# Surrogate-model predictions for materials that may not exist (not simulated directly)

ML-r²SCAN gives hexagonal Y2NiP2 (space group No. 194) a width of hyperbolic range of 0.020 eV. ML-r²SCAN predicts that Sr2Ca18MoPt2 (space group P4mm) has an absorption of a small sphere in water (700 to 1350 nm) of 6.39 μm²/μm³. ML-r²SCAN gives rhombohedral Cs2Mg(SeO3)2 (space group No. 166) an electronic polarisability of 18.0 Å³ per formula unit. ML-r2SCAN+rVV10 gives amorphous Al48Si40Co12 oxide (remark: a learned potential made the glass) a mean bond length of 1.743 Å.